Estimates, from a fitted model

# ML-estimated formation enthalpy [eV/atom]
Pr2TcBr2O4 = -2.70
cesium zinc chloride CsZnCl3 = -1.88
ZrTi3 intermetallic = -0.04
Nb3N5 = -0.96
CoB2 (cobalt diboride) = -0.19
CuF3 (copper(III) fluoride) = -1.59
indium potassium telluride In5KTe8 = -0.51
strontium cerium sulfide SrCeS3 (Pnma, #62) = -2.28
V2Ga2CoO9 = -2.17
cesium strontium hydride Cs3SrH5 = -0.39
iron rhodium oxide FeRhO3 (Pnma, #62) = -1.33
niobium scandium sulfide Nb3Sc2S6 = -1.56
potassium aluminum nitride K3AlN2 = -0.50
TbCr4Al8 intermetallic = -0.26
Zr0.92Lu0.08Pd3 = -0.87
BaPd3 intermetallic = -0.49